Machine-learning estimates, not calculations

Pm-3m TbHg(100) on I4/m Hf5Te4(110); estimated r2SCAN+rVV10; work of separation: 1.75 J/m²
Ti2N (101) (anti-rutile structure)/Hf (0001) interface; estimated r2SCAN+rVV10 (remark: this method has passed no lab check, and failed one on pairs that react); work of separation: 3.8 J/m²